Machine-learning estimates, not calculations

crystal, method, remark, work of separation [J/m²]
Fm-3m Co2MnSi(110) on R-3m MgCN2(01-12), ML-predicted r2SCAN+rVV10, this method failed a lab check: work of separation, 0.56
PaAs(100)/ZnSb2O6(100), ML-predicted r2SCAN+rVV10, this method failed a lab check: work of separation, 4.09
Im-3m Ir3Ge7(110) on Fd-3m HfW2(110), ML-predicted r2SCAN+rVV10, -, 4.21
TiN(100)/Sr2NBr(10-11), ML-predicted r2SCAN+rVV10, this method failed a lab check: work of separation, 0.45
Mg(0001)/CaMoO4(001), ML-predicted r2SCAN+rVV10, this method failed a lab check: work of separation, 0.8
TaSi2(10-10)/CaO2(001), ML-predicted r2SCAN+rVV10, this method failed a lab check: work of separation, 5.05
Tb(10-10)/MgO(100), ML-predicted r2SCAN+rVV10, this method failed a lab check: work of separation, 0.91
Pm-3m HfRu(100) on Fm-3m PbTe(100), ML-predicted r2SCAN+rVV10, this method failed a lab check: work of separation, 2.49
Sn(100)/YCuS2(100), ML-predicted r2SCAN+rVV10, this method failed a lab check: work of separation, 0.49
ZnSe2(100)/cubic GaN(100), ML-predicted r2SCAN+rVV10, -, 2.69
I4/mmm Gd2BiO2(101) on R-3c Ga2O3(01-12), ML-predicted r2SCAN+rVV10, this method failed a lab check: work of separation, 1.81
I4/mmm VNi3(101) on Fm-3m Pt(111), ML-predicted r2SCAN+rVV10, -, 5.44